compound & space group & functional & remark & result \\
\hline
trigonal Ta$_2$C(0001) on hexagonal CuAlO$_2$(11-20), fit 2 & - & ML-r2SCAN+rVV10 & this method failed a lab check & work of separation 2.5 J/m² \\
Fm-3m HfN(100) on F-43m YPtSb(110) & - & ML-r2SCAN+rVV10 & this method failed a lab check & work of separation 1.8 J/m² \\
1L MoSe$_2$ supported on Nb$_2$CS$_2$ & - & ML-r2SCAN+rVV10 with HSE06 band edges & this method failed a lab check & electron barrier 1.6 eV \\
Be2Sn2SbP3 & C2 & ML-r2SCAN+rVV10 & - & mean lattice thermal conductivity with one isotope of each element at 300 K by the Boltzmann equation in r2SCAN 26 W/(m K) \\